Values estimated by a neural network for real and hypothetical materials (not calculations)

compound & functional & remark & predicted band gap energy by the Tauc method [eV] \\
\hline
amorphous Si88Al12 oxynitride with 49% N & ML-r²SCAN with HSE06's shift & a learned potential made the glass; this method failed a lab check & 5.22 \\
amorphous Hf55Al30Si15 oxide & ML-r²SCAN with HSE06's shift & a learned potential made the glass; this method failed a lab check & 5.76 \\